Surrogate-model predictions (not calculations).

We ran ML-r²SCAN on Ti<sub>3</sub>Zn<sub>5</sub>Pd<sub>5</sub>Rh [Pmmm, #47] and found that its ρλ along the most favorable axis is 12.9 ×10⁻¹⁶ Ω m².

When Ta<sub>3</sub>VGe<sub>2</sub> [P4/mmm, #123] is calculated with ML-r²SCAN, the ρλ along the most favorable axis is 16.2 ×10⁻¹⁶ Ω m².

We ran ML-r²SCAN+rVV10 on Ca<sub>9</sub>Sb<sub>3</sub>N<sub>2</sub> [P-3m1, #164] and found that its ρλ along the most favorable axis is 44.0 ×10⁻¹⁶ Ω m².

When Hf<sub>2</sub>Sn<sub>3</sub>Fe [R-3m, #166] is calculated with ML-r²SCAN, the ρλ along the most favorable axis is 21.1 ×10⁻¹⁶ Ω m².

We ran ML-r²SCAN+rVV10 on Sc<sub>4</sub>AsSeS<sub>2</sub> [P2/m, #10] and found that its ρλ along the most favorable axis is 13.6 ×10⁻¹⁶ Ω m².

We ran ML-r²SCAN on La<sub>4</sub>MgRh<sub>2</sub> [R-3m, #166] and found that its ρλ along the most favorable axis is 18.7 ×10⁻¹⁶ Ω m².

We ran ML-r²SCAN on CrCo2Pt4 [C2/m] and found that its ρλ along the most favorable axis is 10.5 ×10⁻¹⁶ Ω m².

We ran ML-r²SCAN on Pt<sub>4</sub>NiGa<sub>3</sub> [Pmm2, #25] and found that its ρλ along the most favorable axis is 11.0 ×10⁻¹⁶ Ω m².

When Dy4Zn5Ge6 [Cmc21] is calculated with ML-r²SCAN, the ρλ along the most favorable axis is 98 ×10⁻¹⁶ Ω m².

When Cr<sub>2</sub>MoIr<sub>3</sub>O<sub>12</sub> [Pmmm, #47] is calculated with ML-r²SCAN+rVV10, the ρλ along the most favorable axis is 22.8 ×10⁻¹⁶ Ω m².

We ran ML-r²SCAN on ZrTi2Co [P4/mmm] and found that its ρλ along the most favorable axis is 9.6 ×10⁻¹⁶ Ω m².

We ran ML-r²SCAN on Ca4Y3Zn3Ge8Au2 [P-4m2] and found that its ρλ along the most favorable axis is 20.5 ×10⁻¹⁶ Ω m².

We ran ML-r²SCAN on Na<sub>2</sub>Pd<sub>3</sub>B [P6/mmm, #191] and found that its ρλ along the most favorable axis is 14.4 ×10⁻¹⁶ Ω m².

When Ca2Ge9 [Pmmn] is calculated with ML-r²SCAN, the ρλ along the most favorable axis is 15.0 ×10⁻¹⁶ Ω m².

We ran ML-r²SCAN on Rb2Y2S3 [R-3m] and found that its ρλ along the most favorable axis is 30.3 ×10⁻¹⁶ Ω m².

We ran ML-r²SCAN on Al<sub>3</sub>Ge<sub>3</sub>TePt<sub>15</sub>Rh<sub>2</sub> [P4/mmm, #123] and found that its ρλ along the most favorable axis is 16.6 ×10⁻¹⁶ Ω m².

When NiRh6Zn [P4/mmm] is calculated with ML-r²SCAN, the ρλ along the most favorable axis is 7.3 ×10⁻¹⁶ Ω m².

When NiPt9Zn2 [P4/mmm] is calculated with ML-r²SCAN, the ρλ along the most favorable axis is 8.7 ×10⁻¹⁶ Ω m².

We ran ML-r²SCAN on Sr<sub>2</sub>N [P-3m1, #164] and found that its ρλ along the most favorable axis is 25.0 ×10⁻¹⁶ Ω m².

When Ta<sub>2</sub>SiN [P6<sub>3</sub>/mmc, #194] is calculated with ML-r²SCAN, the ρλ along the most favorable axis is 10.6 ×10⁻¹⁶ Ω m².

When MgPd<sub>2</sub>Ag [I4/mmm, #139] is calculated with ML-r²SCAN, the ρλ along the most favorable axis is 11.2 ×10⁻¹⁶ Ω m².

When CaScPd<sub>2</sub> [P4/mmm, #123] is calculated with ML-r²SCAN, the ρλ along the most favorable axis is 10.7 ×10⁻¹⁶ Ω m².

We ran ML-r²SCAN on Ni₅DyP₂ [Immm, No. 71] and found that its ρλ along the most favorable axis is 12.2 ×10⁻¹⁶ Ω m².

We ran ML-r²SCAN on NbFeNiAl [Pmmm, #47] and found that its ρλ along the most favorable axis is 13.2 ×10⁻¹⁶ Ω m².